Estimated by a model fitted to DFT

Calculations on a film of orthorhombic YGe<sub>3</sub> (010) on hexagonal SrPd<sub>5</sub> (0001) with ML-predicted r2SCAN+rVV10 yield a work of separation (WoS) of 3.8 J/m^2.
With ML-predicted r2SCAN+rVV10, we obtain for a film of cubic PdCu<sub>3</sub> (110) on tetragonal Nb<sub>3</sub>B<sub>2</sub> (110) a work of separation (WoS) of 4.1 J/m^2.
Calculations on a film of tetragonal SrMoO<sub>4</sub> (101) on cubic LiBr (100) with ML-predicted r2SCAN+rVV10 yield a work of separation (WoS) of 0.4 J/m^2.
Calculations on a film of cubic TmAu (111) on CsCl-type LiTl (110) with ML-predicted r2SCAN+rVV10 yield a work of separation (WoS) of 1.6 J/m^2.